These calculated values have been blurred a little, so none is exact.

Our approximate DFT-HSE06 estimate of the barrier to long-range migration in three dimensions for Sb_i diffusion in bixbyite scandium oxide (Ia-3, +1 charge state) is about 3.10 eV.
Note on vacancy-assisted diffusion of substitutional As on N sites in rock-salt zirconium nitride (Fm-3m): barrier to long-range migration in three dimensions with approximate DFT-r2SCAN is about 3.58 eV.
For Ru_i diffusion in zinc-blende gallium phosphide (F-43m, neutral, unpaired electrons: 2), the barrier to long-range migration in three dimensions at the approximate DFT-HSE06 level of theory is about 0.92 eV.
According to approximate DFT-r2SCAN, the barrier to long-range migration in three dimensions for Mn migration by the interstitial mechanism in BN (F-43m, zinc-blende, charge +2, unpaired electrons: 1) (remark: If the spin changes on the way, to 3 unpaired electrons, the barrier in r2SCAN could be as low as 2.72 eV; If the spin changes on the way, to 3 unpaired electrons, the barrier in HSE06 could be as low as 2.59 eV) equals about 3.03 eV.
Approximate DFT-r2SCAN | N_i diffusion in 3C-silicon carbide (F-43m, +1 charge state, unpaired electrons: 2) (remark: If the spin changes on the way, to 0 unpaired electrons, the barrier in r2SCAN could be as low as 1.42 eV; If the spin changes on the way, to 0 unpaired electrons, the barrier in HSE06 could be as low as 1.19 eV) | barrier to long-range migration in three dimensions | 2.79 eV
The barrier to long-range migration in three dimensions obtained with approximate DFT-r2SCAN for Pt_i diffusion in bixbyite yttrium oxide (Ia-3, +2 charge state) is 1.5 eV.
Entry for Cu migration by the vacancy mechanism in NiSi2 (Fm-3m, fluorite-type, on Ni's site, paired with a vacancy of Ni) (remark: In r2SCAN the search met a form with two or more host atoms on other elements' sites, 2.9 eV under the path's top): approximate DFT-r2SCAN barrier to long-range migration in three dimensions = about 3.48 eV.
For reference, the approximate DFT-r2SCAN barrier to long-range migration in three dimensions for F_i diffusion in ordered zinc-blende SiGe (F-43m, -1 charge state) is about 0.84 eV.
If you need the barrier to long-range migration in three dimensions for Br migration by the interstitial mechanism in Al2O3 (R-3c, corundum, charge -1), approximate DFT-HSE06 gives about 2.01 eV.
This section concerns Ag migration by the interstitial mechanism in YOF (R-3m, rhombohedral, charge +1), whose barrier to long-range migration in three dimensions in approximate DFT-r2SCAN is about 3.1 eV.
Within the approximate DFT-r2SCAN approximation, the migration barrier in the (0 0 1) plane for Pd_i diffusion in rhombohedral lithium tantalate (R3c, neutral) (remark: In r2SCAN a form with the displaced host atom further from the guest, or the host further rearranged, lies up to 0.4 eV below the lowest compact form) takes the value about 0.33 eV.
Based on approximate DFT-HSE06, the barrier to long-range migration in three dimensions for P migration by the vacancy mechanism in SiC (F-43m, 3C, on Si's site, paired with a vacancy of Si, charge 0, unpaired electrons: 1) is estimated at 5.14 eV.
